Surrogate-model predictions

Crystal  Theory  Remark  Result
tetragonal SrGa4(112)/cubic LaS(100) junction  ML-estimated r2SCAN+rVV10  -  work per unit area to separate the interface into two free surfaces 1.06 J/m^2
CuZn(110) on V-ended SrVO3(001) (cubic perovskite structure)  ML-estimated r2SCAN+rVV10  this method has passed no lab check, and failed one on pairs that react  reversible work per unit area to separate the interface into two free surfaces 1.12 J/m^2
Im-3m Li(110) on Pm-3m YAg(111)  ML-estimated r2SCAN+rVV10  -  work per unit area to separate the interface into two free surfaces 1.43 J/m^2
trigonal Ti6O(0001)/cubic CoSi(100) junction  ML-estimated r2SCAN+rVV10  -  work per unit area to separate the interface into two free surfaces 4.5 J/m^2
cubic RuS2(100)/tetragonal Cu2CdGeSe4(001) junction  ML-estimated r2SCAN+rVV10  -  work per unit area to separate the interface into two free surfaces 1 J/m^2
tetragonal NbPd3(001)/tetragonal LaCuOSe(102) junction  ML-estimated r2SCAN+rVV10  this method failed a lab check: work of separation  work per unit area to separate the interface into two free surfaces 2.31 J/m^2
antifluorite Na2O(110)/orthorhombic BaTiO3(100) junction  ML-estimated r2SCAN+rVV10  -  work per unit area to separate the interface into two free surfaces 1.66 J/m^2
fcc Rh(111)/1:2 ordered perovskite Ba3MgNb2O9(11-20) junction  ML-estimated r2SCAN+rVV10  this method failed a lab check: work of separation  work per unit area to separate the interface into two free surfaces 1.47 J/m^2
orthorhombic GeSe(100)/hexagonal AgCoO2(0001) junction  ML-estimated r2SCAN+rVV10  -  work per unit area to separate the interface into two free surfaces 1.32 J/m^2
cubic Fe4N(110)/orthorhombic NiSi(001) junction  ML-estimated r2SCAN+rVV10  -  work per unit area to separate the interface into two free surfaces 3.7 J/m^2
grossite CaAl4O7(110)/monoclinic YNbO4(010) junction  ML-estimated r2SCAN+rVV10  -  work per unit area to separate the interface into two free surfaces 1.52 J/m^2
cubic Ir3Ge7(100)/rhombohedral Ca2PI(10-14) junction  ML-estimated r2SCAN+rVV10  this method failed a lab check: work of separation  work per unit area to separate the interface into two free surfaces 1.16 J/m^2
hexagonal TaSi2(0001)/hexagonal AuSn(0001) junction  ML-estimated r2SCAN+rVV10  -  work per unit area to separate the interface into two free surfaces 2.82 J/m^2
trigonal PtSe2(0001)/orthorhombic SrSn(010) junction  ML-estimated r2SCAN+rVV10  -  work per unit area to separate the interface into two free surfaces 0.97 J/m^2
Sb(0001)/rock salt-structured NaCl(110)  ML-estimated r2SCAN+rVV10  this method failed a lab check: a work of adhesion's change between two substrates  reversible work per unit area to separate the interface into two free surfaces 0.25 J/m^2
tetragonal CuAu(101)/hcp Os(10-11) junction  ML-estimated r2SCAN+rVV10  -  work per unit area to separate the interface into two free surfaces 4.22 J/m^2
Ce(111)/Al2O3(01−12) (corundum type)  ML-estimated r2SCAN+rVV10  this method failed a lab check: a work of adhesion's change between two substrates  reversible work per unit area to separate the interface into two free surfaces 1.6 J/m^2
tetragonal CuAl2(110)/cubic TiN(100) junction  ML-estimated r2SCAN+rVV10  -  work per unit area to separate the interface into two free surfaces 1.35 J/m^2
Pm-3m CuAu3(100) on I-42d CuInSe2(101)  ML-estimated r2SCAN+rVV10  this method failed a lab check: work of separation  work per unit area to separate the interface into two free surfaces 1.39 J/m^2
tetragonal TiAl3(001)/monoclinic Hf2Te(001) junction  ML-estimated r2SCAN+rVV10  -  work per unit area to separate the interface into two free surfaces 2.06 J/m^2
orthorhombic AgCuS(001)/trigonal SrZn2P2(0001) junction  ML-estimated r2SCAN+rVV10  -  work per unit area to separate the interface into two free surfaces 1.21 J/m^2
fcc Al(110)/AlB2-type YbSi2(11-20) junction  ML-estimated r2SCAN+rVV10  -  work per unit area to separate the interface into two free surfaces 1.34 J/m^2
β′-NbRu(101)/fcc Pt(110) junction  ML-estimated r2SCAN+rVV10  -  work per unit area to separate the interface into two free surfaces 5.27 J/m^2
kagome CoSn(0001)/tetragonal CoGa3(100) junction  ML-estimated r2SCAN+rVV10  -  work per unit area to separate the interface into two free surfaces 2.97 J/m^2
orthorhombic Bi2SiO5(100)/α-B6O(01-12) junction  ML-estimated r2SCAN+rVV10  -  work per unit area to separate the interface into two free surfaces 3.93 J/m^2
P4/mmm CoPt(001) on Fd-3m HfMo2(100)  ML-estimated r2SCAN+rVV10  -  work per unit area to separate the interface into two free surfaces 5.26 J/m^2
Ir(001)/TiSi-terminated Mn5Si3-structured Ti5Si3(10−11)  ML-estimated r2SCAN+rVV10  this method has passed no lab check, and failed one on pairs that react  reversible work per unit area to separate the interface into two free surfaces 5.64 J/m^2
cubic BaNbO3(110)/tetragonal ZnGa2Te4(100) junction  ML-estimated r2SCAN+rVV10  this method failed a lab check: work of separation  work per unit area to separate the interface into two free surfaces 0.87 J/m^2
kagome CoSn(20-21)/β-Ta2N(0001) junction  ML-estimated r2SCAN+rVV10  -  work per unit area to separate the interface into two free surfaces 4.15 J/m^2
P-3m1 CaMg2As2(0001) on F-43m GaSb(111)A  ML-estimated r2SCAN+rVV10  -  work per unit area to separate the interface into two free surfaces 0.87 J/m^2
Cu(001)/Fe2P-structured Pd2Si(0001)  ML-estimated r2SCAN+rVV10  this method has passed no lab check, and failed one on pairs that react  reversible work per unit area to separate the interface into two free surfaces 2.85 J/m^2
hexagonal LaCu2(10-11)/cubic ScPd3(110) junction  ML-estimated r2SCAN+rVV10  -  work per unit area to separate the interface into two free surfaces 3.41 J/m^2